formula; symmetry; system; theory; remark; result
Hf5Nb3; Pmma; -; ML-r²SCAN; -; K_0 124 GPa
monoclinic In5AlS7; P21/m; -; ML-r²SCAN; -; effective mass of holes 0.60 m0
a-Mg–Ta–O–N (29.7 at.% Mg, 15.3 at.% Ta, 29.2 at.% O and 25.9 at.% N); -; -; ML-r2SCAN+rVV10; a learned potential made the glass; mass density 5.88 g/cc
Cu(001) on YF3(010) (β-YF3 structure); -; -; ML-r2SCAN+rVV10 with HSE06 band edges; -; n-type Schottky barrier 3.67 eV
trigonal SmP4Zn2Ga; P321; -; ML-r²SCAN; -; resistivity ρ at 300 K 45.1 uOhm cm
rhombohedral ZrFe3MoIr; R-3m; -; ML-r²SCAN; -; predicted band gap E_g 0.00 eV
orthorhombic RbNa2LiF4; Cmcm; -; ML-r2SCAN+rVV10; -; electron effective mass m* 0.57 m0
Ta2AlC (0001)/K2SO4 (100) stack, coincidence cell 2; -; -; ML-r2SCAN+rVV10; this method failed a lab check; work of separation per unit area 0.41 J/m²
Pm-3m PrMg(110) on P42/nmc ZrO2(100), fit 4; -; -; ML-r2SCAN+rVV10 with HSE06 band edges; "this method failed a lab check; 4f levels left out"; n-type Schottky barrier 0.90 eV
tetragonal Mg4Sc3CrSi4; I4/mcm; V_Si migration, path: the easiest; ML-r2SCAN on a learned potential's paths; -; migration barrier 1.34 eV
cubic calcium selenide; Fm-3m; chlorine at the selenium position (Cl_Se); ML-HSE; further charges may be stable; (0/−1) acceptor level above the valence band 3.32 eV
triclinic K4MgP14; P-1; at 300 K; ML-r2SCAN+rVV10; -; phonon thermal conductivity of the isotopically pure crystal 0.44 W m⁻¹ K⁻¹